Rough figures, taken from calculations and perturbed at random.

Approximate r²SCAN transition level above valence band (0/-1) for Si-site Ge complexed with Si-site Sc in 4H-silicon carbide (No. 186): 0.10 eV.
Approximate r2SCAN+rVV10 with HSE06 band edges | rhombohedral B(011̄2) on a Ruddlesden-Popper Ba₂ZrS₄(001) substrate | conduction offset (film less substrate) | 1.74 eV
For S-site C complexed with a Mo vacancy in 2H-molybdenum disulfide (remark: C_S–v_Mo(-2) can rearrange into a lower defect; C_S–v_Mo can rearrange into a lower defect), the transition level above valence band (-1/-2) at the approximate HSE06 level of theory is about 1.35 eV.
For a system consisting of the 1L-MoTe₂/Ti(101̄0) interface (remark: the sheet didn't stay whole), the approximate r2SCAN+rVV10 unrelaxed work of separation is about 2.07 J/m².
The table lists the approximate r²SCAN energy relative to the main interface site (in place of Al, in the second atomic layer of AlN) for Be in place of Al or Ga at the interface of AlN on GaN(0001) (2.85×10¹⁴ per cm²) as 0.2 eV.
System: Al-vacancy-assisted migration of Al-site Nb in fcc aluminum; functional: approximate r²SCAN; activation energy of diffusion: about 3.35 eV.
We report the approximate HSE06+SOC hole barrier from the first layer into the second for the junction between GaAs and In₀.₅₆₂₅Al₀.₁₈₇₅Ga₀.₂₅P (substrate: GaAs(001)) as about 0.17 eV.
Q: What is the approximate r²SCAN migration barrier (along [0 1 0]) for Ni-vacancy-assisted migration of Ni-site Al in orthorhombic nickel monosilicide? A: about 2.68 eV.
The value we adopt for the approximate HSE06 segregation energy (from the interior of Al0.5Ga0.5As) of Fe incorporated on Al or Ga sites at the Al₀.₅Ga₀.₅As/GaAs(001) heterojunction interface (1.56 x 10^14 cm^-2) is 0.00 eV.
Q: What is the approximate HSE06 conduction band offset (Si0.75Ge0.25 less Si) for the interface of Si0.75Ge0.25 on Si(110) (remark: the alloy is an ordered stand-in)? A: about -0.05 eV.
